Surrogate-model predictions

Q: What does estimated HSE06 give for S interstitial carrying total charge 0 in ZrSiO4 [I41/amd] (zircon-type)?
A: The kinetic barrier to long-range diffusion is 0.44 eV.

Q: What does ML-HSE06 give for the -1 state of Nb_B with a neighbouring V_B in cubic BN?
A: The long-range migration barrier is 3.86 eV.

Q: What does surrogate r2SCAN give for K on Al moving with a neighbouring V_Al in the -5 charge state in Al2O3 (corundum)?
A: The migration enthalpy is 2.74 eV.

Task: estimate the ML-predicted r2SCAN result for interstitial Ga diffusion in ZrO2 [P42/nmc] (tetragonal, charge +3).
Answer: migration energy 1.92 eV